crystal & theory & remark & result \\
\hline
In0.3125Ga0.6875P/GaAs0.8125P0.1875 on GaAs(110) & ML-HSE06 + spin-orbit coupling & this method failed a lab check & valence band offset (In$_{0.3125}$Ga$_{0.6875}$P relative to GaAs$_{0.8125}$P$_{0.1875}$) -0.4 eV \\
Cu(001)/YTaO$_4$(010) & ML-r²SCAN+rVV10 with HSE06 band edges & - & n-type Schottky barrier 1.0 eV \\
AgTa$_x$Nb$_{1-x}$O$_3$ (x = 0.5)/NaSbO$_3$ heterostructure, coherently strained to (001)-oriented NdGaO$_3$ & an ML model of a dielectric-dependent hybrid + spin-orbit coupling & this method failed a lab check & valence band offset (AgTa$_{0.5}$Nb$_{0.5}$O$_3$ relative to NaSbO$_3$) 1.7 eV \\
a-Si$_{0.54}$Na$_{0.46}$O$_{1.31}$ & ML-r²SCAN+rVV10 & a learned potential made the glass & mass density 2.4 g/cm^3 \\